Estimated by a model fitted to DFT

We ran ML-predicted HSE06 on a Ti atom occupying a Si lattice site adjacent to an interstitial Co atom in 4H-silicon carbide and found that its association energy ((Ti_Si–Co_i) (q = +1) from Ti_Si (q = 0) + Co_i (q = +1), > 0 is attractive) is 0.53 eV. When a Si atom occupying a Ga lattice site adjacent to an interstitial N atom in ZB gallium arsenide is calculated with ML-HSE06 (remark: shallow levels aren't counted), the transition level ε(+/0) measured down from the CBM is 1.21 eV. We ran estimated HSE06 on Ga on B's site next to Mg on B's site in BN (space group F-43m) and found that its association energy (neutral defects, > 0 is attractive) is 0.15 eV. When Fe on Ga's site next to Y on Ga's site in CuAu-I ordered InGaAs2 (space group P-4m2) (an ordered alloy) is calculated with ML-predicted HSE06, the association energy (Fermi energy at mid-gap, > 0 is attractive) is 0.06 eV. We ran ML-estimated HSE06 on a Nb atom occupying a Hf lattice site adjacent to an interstitial Co atom in baddeleyite-type hafnium oxide and found that its association energy (neutral defects, > 0 is attractive) is 0.44 eV. We ran ML-HSE06 on Au on Si's site next to interstitial Cl in diamond cubic Si (space group Fd-3m) and found that its association energy (neutral defects, > 0 is attractive) is 1.64 eV. When Ta migration by the interstitial mechanism in WS2 (space group P63/mmc) (bulk 2H, charge +2) is calculated with ML-HSE06, the migration barrier is 1.61 eV. We ran ML-predicted HSE06 on a B atom occupying a Si lattice site adjacent to a Sn atom occupying a Si lattice site in beta-silicon nitride (remark: shallow levels aren't counted) and found that its transition level ε(0/-) measured from the VBM is 0.9 eV. When a Se atom occupying a Te lattice site adjacent to an interstitial Fe atom in zinc-blende cadmium telluride (space group F-43m) is calculated with estimated HSE06, the association energy ((Se_Te–Fe_i) (q = +2) from Se_Te (q = 0) + Fe_i (q = +2), > 0 is attractive) is 0.15 eV. When a C atom occupying a B lattice site adjacent to a F atom occupying an As lattice site in c-boron arsenide is calculated with ML-estimated HSE06, the association energy (Fermi energy at the valence band edge, > 0 is attractive) is 0.07 eV. When vacancy-mediated As diffusion on the Ag sublattice in fcc silver is calculated with surrogate r2SCAN, the migration barrier is 0.52 eV. We ran ML-HSE06 on Sr on In's site next to Y on In's site in bixbyite In2O3 (space group Ia-3) and found that its association energy ((Sr_In–Y_In) (q = +1) from Sr_In (q = +1) + Y_In (q = 0), > 0 is attractive) is 0.16 eV. When a S atom occupying an O lattice site adjacent to an Y atom occupying a Ga lattice site in beta-gallium oxide (space group C2/m) is calculated with ML-HSE06, the association energy (neutral defects, > 0 is attractive) is -0.36 eV. We ran ML-HSE06 on a Cd atom occupying a Hf lattice site adjacent to a Ta atom occupying a Si lattice site in hafnon (hafnium silicate) (remark: shallow levels aren't counted) and found that its transition level ε(-/2-) measured from the VBM is 6.31 eV. When a Ta atom occupying an Y lattice site adjacent to an interstitial N atom in C-type yttrium oxide is calculated with estimated HSE06 (remark: shallow levels aren't counted), the transition level ε(2+/+) measured from the VBM is 1.86 eV. We ran surrogate HSE06 on a Cl atom occupying a N lattice site adjacent to a Sn atom occupying an Al lattice site in 2H-aluminum nitride and found that its association energy ((Cl_N–Sn_Al) (q = -1) from Cl_N (q = 0) + Sn_Al (q = -1), > 0 is attractive) is 1.47 eV. We ran ML-HSE06 on a Si atom occupying an Al lattice site adjacent to a W atom occupying an Al lattice site in theta-alumina and found that its association energy ((Si_Al–W_Al) (q = +3) from Si_Al (q = +1) + W_Al (q = +2), > 0 is attractive) is -0.86 eV. We ran surrogate HSE06 on a Br atom occupying a P lattice site adjacent to a Cd atom occupying a Ga lattice site in 3C-gallium phosphide (remark: shallow levels aren't counted) and found that its transition level ε(+/0) measured down from the CBM is 0.35 eV. When a P atom occupying a Sb lattice site adjacent to the Sb vacancy in zinc-blende gallium antimonide is calculated with ML-estimated HSE06 (remark: shallow levels aren't counted), the transition level ε(+/-) measured from the VBM is 0.37 eV. When diffusion of interstitial Fe in rutile tin dioxide (charge state +2) is calculated with estimated HSE06, the migration barrier is 0.55 eV. When Ca on Zr's site next to Sr on Hf's site in HfZrO4 (space group Pc) (an ordered alloy) is calculated with ML-HSE06 (remark: shallow levels aren't counted), the transition level ε(0/2-) measured from the VBM is 1.31 eV. We ran surrogate HSE06 on a Sb atom occupying a Si lattice site adjacent to interstitial O in quartz (silica) (space group P3_221) (remark: shallow levels aren't counted) and found that its transition level ε(-/3-) measured from the VBM is 7.07 eV. We ran ML-predicted r2SCAN on vacancy-mediated Se diffusion on the Rh sublattice in fcc rhodium and found that its migration barrier is 1.51 eV. When diffusion of interstitial Fe in ordered crystalline IGZO (charge state 0) is calculated with ML-r2SCAN, the migration barrier is 0.55 eV. We ran ML-estimated HSE06 on an As atom occupying a Zr lattice site adjacent to a Cu atom occupying a Zr lattice site in m-zirconia and found that its association energy ((As_Zr–Cu_Zr) (q = -2) from As_Zr (q = +1) + Cu_Zr (q = -3), > 0 is attractive) is 1.15 eV. We ran ML-predicted HSE06 on diffusion of interstitial H in rhombohedral lithium tantalate (charge state -1) and found that its migration barrier is 0.76 eV. We ran ML-estimated HSE06 on a C atom occupying a Sr lattice site adjacent to a Nb atom occupying a Ti lattice site in antiferrodistortive strontium titanate (remark: shallow levels aren't counted) and found that its transition level ε(4+/3+) measured from the VBM is 0.36 eV. We ran ML-r2SCAN on vacancy-mediated vanadium diffusion on the Ge sublattice in diamond-cubic germanium (charge state 0) and found that its migration barrier is 1.34 eV. We ran ML-HSE06 on a B atom occupying a Ti lattice site adjacent to the O vacancy in anatase titanium dioxide (space group I4_1/amd) and found that its association energy ((B_Ti–V_O) (q = +2) from B_Ti (q = 0) + V_O (q = +2), > 0 is attractive) is 0.75 eV. We ran surrogate HSE06 on a Fe atom occupying a Zn lattice site adjacent to a N atom occupying a Te lattice site in zinc telluride (ZnTe) (space group F-43m) and found that its association energy (neutral defects, > 0 is attractive) is 0.71 eV. When a Cl atom occupying a P lattice site adjacent to a Zn atom occupying an In lattice site in cubic indium phosphide (space group F-43m) is calculated with ML-estimated HSE06, the association energy ((Cl_P–Zn_In) (q = +1) from Cl_P (q = +2) + Zn_In (q = -1), > 0 is attractive) is 0.95 eV. When a substitutional S impurity adjacent to an interstitial K atom in cubic diamond (carbon) is calculated with ML-predicted HSE06 (remark: shallow levels aren't counted), the transition level ε(3+/2+) measured down from the CBM is 4.3 eV.